## Sr3Al2N4 [Pnna]
ML-HSE06 results
electronic permittivity: 4.90

## SbRuO4 [Pc]
ML-HSE06 results
electronic permittivity: 7.66